| compound | space group | case | theory | remark | result |
|---|---|---|---|---|---|
| orthorhombic ZnSiN2 | Pna2_1 | Zn hopping between interstitial positions, ion charge: 2, path: the easiest | ML-HSE06 on a learned potential's paths | - | migration energy 0.25 eV |
| triclinic Sm(NH2SO3)3·H2O | P-1 | - | ML-r²SCAN+rVV10 | - | mh* 17.6 m0 |
| Ba6PtAu5 | Cmmm | - | ML-DFT (r2SCAN) | - | bulk modulus B 38.1 GPa |
| (11-20)-oriented rhombohedral Ta2NaKO6 surface | R3m | - | ML-RPBE | - | RPBE-calculated adsorption energy E_ads for CO -0.42 eV |
| Ga0.3125In0.6875P/In0.125Al0.875As0.6875Sb0.3125 heterostructure grown on AlAs0.6875Sb0.3125(001) | - | - | ML-HSE06 with spin–orbit coupling | this method failed a lab check | ΔEc (second layer relative to the first layer) 0.48 eV |
| BeCl2·4H2O | P21/c | - | ML-r²SCAN+rVV10 | - | mh* 8.5 m0 |
| glassy ZrO₂-La₂O₃-Ta₂O₅ (27.3 mol% La₂O₃ and 2.6 mol% Ta₂O₅, balance ZrO₂) | - | - | ML-r²SCAN+rVV10 | a learned potential made the glass | Young's modulus 107 GPa |
| monoclinic GaLaP | Cc | - | ML-DFT (r2SCAN) | - | estimated band gap 0.00 eV |
| monoclinic V2Ca2O7 | C2/m | Ge substitutional on vanadium | ML-hybrid DFT (HSE06) | further charges may be stable | (0/-) level relative to the valence band maximum 1.41 eV |
| orthorhombic TaY3O7 | C222_1 | Ta on the Y site, growth conditions giving the lowest defect formation energy | ML-r²SCAN with HSE06 band edges | further charges may be stable | formation energy (EF = Eg/2) -1.41 eV |
| Na2Ti3O7-type Ti3Li2O7 | - | - | ML-hybrid DFT (HSE06) | - | high-frequency dielectric constant 4.14 |
| a-Ag5La3S28Te64 | - | - | ML-r²SCAN with HSE06's shift | a learned potential made the glass; this method failed a lab check | estimated E_Tauc 0.52 eV |
| tetragonal HfAu2ZnS4 | I-4 | - | ML-HSE06 with spin-orbit coupling | - | estimated band gap 1.78 eV |
| monoclinic Mo6ThRb8O24 | C2/c | C substitutional on O | an ML model of the study of a defect (r²SCAN+rVV10, against HSE06's band edges, with one trapped carrier's self-interaction removed) | further charges may be stable | defect formation energy at mid-gap under the most favorable growth conditions 4.28 eV |
| P212121 ZnO2H2(001) on P63/mmc BN(0001) | - | - | ML-r²SCAN+rVV10 with HSE06 band edges | - | ΔEv (film relative to the substrate) -1.46 eV |
| orthorhombic Bi2BaTeSe3 | Imma | - | ML-DFT (r2SCAN) | - | clamped-ion permittivity ε∞ computed with the r2SCAN functional 13.3 |
| tetragonal Mg2CaSr | P4/mmm | Mg hopping between interstitial positions, path: the easiest | ML-r²SCAN on a learned potential's paths | - | migration energy 0.20 eV |
| hexagonal InLaS3 | P6_3cm | - | ML-DFT (r2SCAN) | - | static relative permittivity 15.2 |
| orthorhombic RhTa2C | Ibca | - | ML-DFT (r2SCAN) | - | bulk modulus B 265 GPa |
| amorphous Ti74Si26 oxynitride with 33% N | - | - | ML-DFT (r2SCAN) | a learned potential made the glass | εs 22.9 |
| amorphous Ti56Nb35B9 oxide | - | - | ML-r²SCAN with HSE06's shift | a learned potential made the glass; this method failed a lab check | estimated E_Tauc 4.08 eV |
| Ca2N/GaN(10-10) Schottky contact | - | - | ML-DFT (r2SCAN) | - | interfacial energy σ 0.54 J/m² |
| C21H12OS2 | P2/c | C on H's site | ML-hybrid DFT (HSE06) | further charges may be stable | (0/-) level relative to the valence band maximum 1.88 eV |
| AlSmO3 perovskite | - | - | ML-DFT (r2SCAN) | - | mean linear CTE at 300 K 7.1 ppm/°C |